1. In0.3125Ga0.6875As/In0.25Al0.75As0.25P0.75 on InP(001): ML-HSE06 + spin-orbit coupling (remark: this method failed a lab check) electron barrier from the first layer into the second layer 0.49 eV
2. Sr5Cl8F26 (I422, No. 97): ML-HSE06 predicted band gap 4.08 eV
3. K2Y4Be3Mo2O16 (I41/acd, No. 142): ML-r²SCAN shear modulus 60 GPa
4. GaAs0.5P0.5–In0.4375Ga0.5625As0.9375P0.0625 heterointerface, strained to InP (001): ML-HSE06 + spin-orbit coupling (remark: this method failed a lab check) electron barrier from the first layer into the second layer -0.41 eV
5. LaPd5 on AlGaSb2(001): ML-r2SCAN with HSE06 band edges (remark: this method failed a lab check) Schottky barrier height for electrons 0.44 eV
6. Hg0.25Mg0.75S–In0.1875Al0.8125P heterointerface, strained to GaAs (110): ML-HSE06 + spin-orbit coupling (remark: this method failed a lab check) electron barrier from the first layer into the second layer 0.35 eV
7. MgRh5 intermetallic (C2/m, No. 12): ML-r²SCAN compression modulus 217 GPa
8. amorphous Bi48Ta35Au17 oxide: ML-r2SCAN+rVV10 (remark: a learned potential made the glass) Young's modulus (Y) 60 GPa
9. Ba2Cu2In intermetallic (Cmmm, No. 65), (100) surface: ML-r²SCAN specific surface energy 0.56 J/m2
10. NbVCo3 intermetallic (P-1, No. 2): ML-r²SCAN heat of formation -0.05 eV/atom
11. MnGeTeO6 (P321): ML-r2SCAN, quasi-harmonic to first order mean linear thermal expansion coefficient at room temperature from r2SCAN 6.6 ×10⁻⁶ K⁻¹
12. Ca3WO6(10-1) on rhombohedral GeTe(11-20): ML-r2SCAN+rVV10 (remark: this method failed a lab check) work per unit area to separate the interface into two free surfaces 0.90 J/m2
13. NbZn2GaNi2O8 (P3), (10-11) surface, from the bulk band edges: ML-r²SCAN ionization potential 5.82 eV
14. ZrSiS contact to PbI2 monolayer: ML-r2SCAN+rVV10 W_ad (unrelaxed) 0.23 J/m2
15. Ba2Sc2Ta2O (barium scandium tantalum oxide) (I4/mmm, No. 139): ML-r²SCAN predicted band gap 0.00 eV
16. hexagonal CdSe(0001)A/SnO2(110), coincidence cell 3: ML-r2SCAN+rVV10 with HSE06 band edges hole barrier from the film into the substrate 2.24 eV
17. Mn4Al13TcW intermetallic (C2/m, No. 12): ML-r²SCAN plasma frequency ω_p 2.24 eV
18. CaCdFeTaO6 (R3, No. 146): ML-r2SCAN+U predicted band gap 2.85 eV
19. amorphous Ga45Sn13Se42: ML-r²SCAN (remark: a learned potential made the glass) zero-frequency dielectric constant 19.3
20. HfZr3Sc10N13 (hafnium zirconium scandium nitride) (Cmmm, No. 65): ML-PBEsol room-temperature resistivity 12.2 uOhm cm
21. fcc Pd, dilute As impurity: ML-r²SCAN heat of solution with respect to the pure elemental solute -0.95 eV
22. V3C2 (vanadium carbide) (Fddd, No. 70), neutral point defect Va_C, C-rich conditions: ML-r²SCAN energy of formation 1.57 eV
23. CaCu2SnGeTe4 (P1), (001) surface: ML-r2SCAN+rVV10 specific surface energy 0.38 J/m2
24. amorphous Ge26Sb24Te25Se25: ML-r2SCAN+rVV10 (remark: a learned potential made the glass) Young's modulus (Y) 24.7 GPa
25. Ga4Si (gallium silicide) (Pmma, No. 51): ML-r²SCAN shear modulus 22.0 GPa
26. Ta19In3Mg8 intermetallic (Cm, No. 8), (001) surface: ML-r²SCAN specific surface energy 0.88 J/m2
27. LiGaF4 (lithium gallium fluoride) (P212121, No. 19), (111) surface: ML-r²SCAN specific surface energy 0.66 J/m2
28. KSc(HVO4)2 (P-1, No. 2): ML-r²SCAN heat of formation -2.46 eV/atom
29. CuVO4 (copper vanadium oxide) (I41md, No. 109), (100) surface: ML-r2SCAN+U+rVV10 ionization potential 7.51 eV
30. Ag2SnClF5 (I4mm, No. 107): ML-r2SCAN+rVV10 conduction-band effective mass 0.46 m_e
31. ZnSn2As2 (I41/amd), (101) surface: ML-r2SCAN+rVV10 specific surface energy 0.65 J/m2
32. TiMo3Ru2O12F6 (Pm, No. 6): ML-r2SCAN and r2SCAN+rVV10 optical permittivity ε_opt 6.15